# Values estimated by a neural network for possibly hypothetical materials

[ML-r2SCAN] orthorhombic BaTbGaO4 (space group P212121): electron polaron binding energy = 131 meV
[ML-r2SCAN] trigonal YGaFe4O9 (space group P-3c1): electron polaron binding energy = 223 meV
[ML-r2SCAN] rhombohedral Ag6MoO6 (space group R-3): electron polaron binding energy = 60 meV
[ML-r2SCAN] Sr2ZrSnF12 (space group P21): electron polaron binding energy = 285 meV
[ML-r2SCAN] orthorhombic In2TiS5 (space group Cmcm): electron polaron binding energy = 66 meV
[ML-r2SCAN] triclinic Tl4Sn3O12 (space group P-1): electron polaron binding energy = 38 meV
[ML-r2SCAN+rVV10 and r2SCAN] tetragonal Mg4Sb2Te (space group I-42d): electron polaron binding energy = 19 meV
[ML-r2SCAN] orthorhombic ordered Cd0.25Mg0.75O (space group Pmmm): electron polaron binding energy = 123 meV